Formula; Theory; Remark; Static dielectric constant
amorphous cobalt-gallium-tellurium (76 at.% Co, 8 at.% Ga and 16 at.% Te); ML-DFT (r2SCAN); a learned potential made the glass; 16.0
amorphous Ge39Al31Si30 oxide; ML-DFT (r2SCAN); a learned potential made the glass; 5.75